Machine-learning estimates for real and hypothetical materials (not first-principles results):

We ran ML-r2SCAN+rVV10 on S1 Se2 Sn2 in C2, monoclinic (remark: without LO-TO splitting) and found that its top zone-centre optical mode is 288 cm-1. When C9 N6 Nb6 Ti4 W10 in C2/m, monoclinic is calculated with ML-DFT (r2SCAN), the intrinsic resistivity at 300 K is 44.5 μΩ-cm. We ran ML-DFT (r2SCAN) on AuCu3 on CdS(0001) and found that its interfacial energy is 0.75 J m-2. When Sn vacancy in Sn5Mo8O22 in Cc (in the growth that favours it most) is calculated with ML-r2SCAN with HSE06 band edges (remark: further charges may be stable), the defect formation energy with E_F halfway between the VBM and CBM is 1.86 eV. We ran ML-DFT (r2SCAN) on W2La3B5 in P-6m2 and found that its bulk elastic modulus is 115 GPa. When glassy Si0.88Ti0.12O1.45N0.36 is calculated with ML-hybrid DFT (HSE06) (remark: a learned potential made the glass), the estimated E_g (with band tails) is 3.36 eV. When Se4 Te2 Zr3 in P-4m2, tetragonal is calculated with ML-r2SCAN+rVV10, the shear elastic modulus is 21.9 GPa. When a Fe3Ga/AlGaN2(000-1) Schottky junction is calculated with ML-DFT (r2SCAN), the interfacial energy is 2.71 J m-2. We ran ML-DFT (r2SCAN) on melt-quenched amorphous Ti36Ag30Ta30Ge4 (remark: a learned potential made the glass) and found that its static relative permittivity ε_r is 18.6. We ran ML-DFT (r2SCAN) on C14H18N4O2 in P-1, triclinic and found that its bulk elastic modulus is 13.0 GPa. We ran ML-hybrid DFT (HSE06) on Mo1 O6 Sc3 in R-3, rhombohedral and found that its electronic contribution to the dielectric constant is 4.43. We ran ML-r2SCAN+rVV10 on a Pnma GaO2H(100)/Pnma CaZrO3(010) stack (remark: this method failed a lab check) and found that its interface separation energy is 1.30 J m-2. We ran ML-DFT (r2SCAN) on C4 V3 Zr2 in C2/m, monoclinic and found that its bulk elastic modulus is 219 GPa. When NbW3C3 in Pm-3m is calculated with ML-DFT (PBEsol), the shear elastic modulus is 220 GPa. When amorphous Zn79In10Al6Sn5 oxide is calculated with ML-r2SCAN+rVV10 (remark: a learned potential made the glass), the E-modulus is 98 GPa. We ran ML-r2SCAN+rVV10 on RbGe7Se4S9 in P-1 and found that its hole effective mass m_h* is 3.8 mₑ. We ran ML-DFT (r2SCAN) on Zr12Sc3AgS24 in Pca21 and found that its estimated E_g is 0.00 eV. When monolayer WSSe (Se side down) on Rh(110) is calculated with ML-r2SCAN+rVV10 with HSE06 band edges (remark: this method failed a lab check), the Schottky barrier Φ_n is 1.08 eV. We ran ML-DFT (r2SCAN) on the (102) face of N5 Sc3 Y3 in P2_1/c, monoclinic and found that its surface formation energy is 1.27 J m-2. When P6_3mc InN(0001)A/Pnma CuSbS2(001) is calculated with ML-r2SCAN+rVV10 with HSE06 band edges, the valence band lineup (InN measured from CuSbS2) is -0.62 eV. We ran ML-DFT (r2SCAN) on Hf3FeCo10Si2PdPt in C2 and found that its bulk elastic modulus is 198 GPa. We ran ML-r2SCAN with HSE06 band edges on RhPb2 on 4H-SiC(000-1) (remark: this method failed a lab check) and found that its Schottky barrier Φ_n is 1.38 eV. When the (0001) face of Ag1 Lu1 Te2 in P3m1, trigonal is calculated with ML-r2SCAN+rVV10, the surface formation energy is 0.41 J m-2. We ran ML-r2SCAN+U+rVV10 on Cl6 Pb1 Pt1 in C2/m, monoclinic and found that its CBM effective mass is 1.12 mₑ. We ran ML-r2SCAN+rVV10 on an I4_1md TaP(103)/I4/mmm Ba4As2O(001) stack (remark: this method failed a lab check) and found that its interface separation energy is 1.05 J m-2. We ran ML-DFT (r2SCAN) on Co5 La12 Zn1 in Immm, orthorhombic and found that its free-carrier plasma frequency is 1.89 eV. We ran ML-r2SCAN+rVV10 on Cu(001) deposited on Fe2P-type Pd2Si(0001) (remark: this method failed a lab check) and found that its work of interfacial separation per unit area is 2.96 J m-2. When Al0.25Ga0.75As/GaAs0.8125Sb0.1875 on In0.125Ga0.875As(001) is calculated with ML-HSE06+SOC (remark: this method failed a lab check), the valence band lineup (Al0.25Ga0.75As measured from GaAs0.8125Sb0.1875) is -0.36 eV. When Co3 In4 Pt13 Zr2 in P6/mmm, hexagonal is calculated with ML-DFT (r2SCAN), the free-carrier plasma frequency is 2.86 eV. We ran ML-DFT (r2SCAN) on Zr2FeCo2 in Immm and found that its formation energy per atom is -0.17 eV atom⁻¹. We ran ML-rev-vdW-DF2 on B1 Sn2 in Pnnm, orthorhombic and found that its estimated E_g is 0.00 eV. We ran ML-HSE06+SOC on In0.375Al0.375Ga0.25As/CdS0.8125Te0.1875 on InP(110) (remark: this method failed a lab check) and found that its valence band lineup (In0.375Al0.375Ga0.25As measured from CdS0.8125Te0.1875) is 0.67 eV.